Surrogate-model predictions

## Hf0.5Zr0.5O2 in hafnia's polar orthorhombic form, with Hf and Zr in alternate (001) planes, As on O's site next to Ba on Zr's site
ML-HSE06 results
complex binding energy, As_O(+3) + Ba_Zr(-2) → As_O–Ba_Zr(+1): 2.03 eV

## α-quartz SiO2 in P3221, Zn-on-Si substitution and one As atom in place of a host Si atom on neighbouring sites
ML-predicted HSE06 results
fixed-charge binding energy for As_Si(+1) + Zn_Si(0) → As_Si–Zn_Si(+1): 0.67 eV

## zinc-blende CdTe in F-43m, Ga substituting for Cd beside Br replacing a Te atom
ML-estimated HSE06 results
Fermi-level-dependent binding energy at the valence band's top: -0.32 eV

## α-Al2O3, Ge_Al substitutional defect immediately neighbouring Cl substituting for O
ML-estimated HSE06 results
binding energy in the neutral charge state: 3.87 eV

## HfO2 in Pca21, Al on Hf's site next to Ba on Hf's site
estimated HSE06 results
equilibrium binding energy at the host's own trapped hole's level: 1.02 eV

## wurtzite ZnO, complex of magnesium at a zinc site and a N_i interstitial
ML-estimated HSE06 results
Fermi-level-dependent binding energy at the conduction band's bottom: 0.27 eV

## rutile SnO2, Mg on Sn's site next to P on Sn's site
surrogate HSE06 results
charge-neutral pair binding energy: 3.01 eV

## hexagonal La2O3 in P-3m1, nearest-neighbour pair of an interstitial Cl atom and substitutional Br on the O site
estimated HSE06 results
energy gain upon Br_O(+1) + Cl_i(+1) → Br_O–Cl_i(+2): 0.21 eV

## β-Si3N4, Fe in place of one Si atom paired with a V_N vacancy
ML-estimated HSE06 results
binding energy (positive if they attract) (Fe_Si(-1) + v_N(+1) → Fe_Si–v_N(0)): 2.12 eV

## 4H-SiC, Sb-on-Si substitution next to a single W atom replacing C
surrogate HSE06 results
charge-conserving binding energy for Sb_Si(+1) + W_C(+2) → Sb_Si–W_C(+3): -1.03 eV

## beta-Ga2O3, Mg on Ga's site next to Ta on Ga's site
ML-HSE06 results
pair binding energy (Mg_Ga(-1) + Ta_Ga(+1) → Mg_Ga–Ta_Ga(0)): 0.51 eV

## 2H-MoS2, 1NN complex of substitutional Mg on the Mo site with the As-on-Mo substitution
surrogate HSE06 results
neutral-state association energy: 0.87 eV

## CuAu-type InGaAs2, Ca on the In site paired with F in place of one As atom, an ordered alloy
surrogate HSE06 results
energy lowering upon pairing, Ca_In(-1) + F_As(+2) → Ca_In–F_As(+1): 1.44 eV

## diamond-cubic Ge, nearest-neighbour pair of In on the Ge sublattice and substitutional O on the Ge site
surrogate HSE06 results
energy lowering upon pairing, In_Ge(-1) + O_Ge(+2) → In_Ge–O_Ge(+1): 1.64 eV

## rhombohedral LaAlO3 in R-3c, extra, interstitial copper atom next to an extra, interstitial lithium atom
ML-estimated HSE06 results
energy released by the reaction Cu_i(-1) + Li_i(+1) → Cu_i–Li_i(0): 0.6 eV

## crystalline InGaZnO4, with Ga and Zn ordered in rows, first-neighbour pair formed by Ca occupying one Zn site and O on the Zn sublattice
ML-estimated HSE06 results
fixed-charge binding energy for Ca_Zn(0) + O_Zn(-2) → Ca_Zn–O_Zn(-2): 0.66 eV

## bixbyite Sc2O3, C on O's site next to Mg on Sc's site
ML-estimated HSE06 results
reaction energy gain for C_O(+4) + Mg_Sc(-1) → C_O–Mg_Sc(+3): 2.06 eV

## diamond, O_C-Cl_i complex
surrogate HSE06 results
stabilization energy of the pair in O_C(0) + Cl_i(0) → O_C–Cl_i(0): 4.46 eV

## rutile GeO2, La on Ge's site next to Ni on Ge's site
ML-predicted HSE06 results
binding energy for La_Ge(0) + Ni_Ge(0) → La_Ge–Ni_Ge(0): 1.12 eV

## bixbyite In2O3, F atom occupying an O site next to a Li_i interstitial
ML-HSE06 results
binding energy (positive if they attract) (Fermi level at mid-gap): -0.35 eV

## hexagonal gallium nitride, S-for-N substitution adjacent to a vanadium interstitial
ML-predicted DFT-HSE06 results
binding energy of the complex (> 0 is attractive) for (S_N-vanadium_i)[4+] from S_N[1+] + vanadium_i[3+]: -1.6 eV

## tungstenite (WS2) in P63/mmc, nearest-neighbor pair of S on the W site and Mg in place of one W atom
ML-HSE06 results
energy gain upon Mg_W(-1) + S_W(0) → Mg_W–S_W(-1): 0.88 eV

## silicon, Te on Si's site next to interstitial Na
estimated HSE06 results
binding energy (positive if they attract) (Fermi level at the valence band's top): -0.74 eV

## fluorite CeO2, Hf at a site normally held by Ce and Cl on the O sublattice side by side
ML-estimated HSE06 results
energy lowering upon pairing, Cl_O(+3) + Hf_Ce(+1) → Cl_O–Hf_Ce(+4): 0.25 eV

## wurtzite AlN, Al vacancy paired with a C atom at an interstitial site
estimated HSE06 results
fixed-charge binding energy for v_Al(-3) + C_i(0) → v_Al–C_i(-3): 2.11 eV

## α-SnO, carbon at a tin site paired with potassium substituting for tin
ML-estimated HSE06 results
equilibrium binding energy at the valence band's top: 1.22 eV

## h-BN in P63/mmc, complex of a N atom occupying a B site and Y replacing a B atom
estimated HSE06 results
binding energy (attraction positive) for N_B(-1) + Y_B(-1) → N_B–Y_B(-2): 2.21 eV

## cubic InP in F-43m, Mn on In's site next to Se on P's site
surrogate HSE06 results
binding energy (positive if they attract) (Mn_In(-1) + Se_P(+1) → Mn_In–Se_P(0)): 0.59 eV

## bixbyite Y2O3, P_Y substitutional defect and the S_O substitutional defect side by side
ML-HSE06 results
energy gain upon P_Y(0) + S_O(0) → P_Y–S_O(0): 1.38 eV

## zinc-blende GaSb, nearest-neighbor pair of a F_i interstitial and Ni at a Ga site
ML-HSE06 results
energy lowering upon pairing, Ni_Ga(-1) + F_i(-1) → Ni_Ga–F_i(-2): -0.13 eV

## MgO (magnesia), defect pair of a vanadium interstitial and a Ni interstitial
estimated hybrid DFT (HSE06) results
pairing energy (neutral pair from neutral constituents, isolated defects minus complex): 0.69 eV

## HfSiO4 in I41/amd, nearest-neighbour configuration of Ti substituting for Hf and substitutional Ni on the Si site
ML-predicted HSE06 results
neutral binding energy: 0.37 eV